According to ML-r²SCAN+rVV10, the Fe (100)–1L InSe interface has a work of separation without relaxation of 3.26 J m⁻².

At the ML-r²SCAN+U level, Zn5Ca5O14 [Ama2] shows an effective hole mass of 4.5 m₀.